ML estimates for known or invented materials (not calculations).

ML-r2SCAN+rVV10 predicts that the Bi–As antisite pair in tetragonal La$_4$BiAs$_3$ in I4/mmm (charge: 0) has an antisite pair formation energy (nearby sites) of 0.08 eV.